| compound | symmetry | theory | result |
|---|---|---|---|
| Cu2Te3 | Fdd2 | ML-r2SCAN+rVV10, from the Fermi surface | ⟨ωp⟩ 2.91 eV |
| ordered Sr0.5Ca0.5Sn | P4/mmm | ML-DFT-r2SCAN | plasma energy ħω_p 5.53 eV |
| Cu2Ni5Te4MoIr2 | P-3m1 | ML-DFT-r2SCAN | plasma energy ħω_p 2.84 eV |
| Rh3Mg2Dy | P4/mmm | ML-DFT-r2SCAN | plasma energy ħω_p 5.55 eV |
| Al3Ir4Zr | R-3m | ML-DFT-r2SCAN | plasma energy ħω_p 4.22 eV |
| ordered LaMg0.5Zn0.5Pd | Ibam | ML-DFT-r2SCAN | plasma energy ħω_p 3.45 eV |
| Ti8In4BN3 | P-3m1 | ML-DFT-r2SCAN | plasma energy ħω_p 2.88 eV |
| Co3Yb | I4/mmm | ML-DFT-r2SCAN | plasma energy ħω_p 3.15 eV |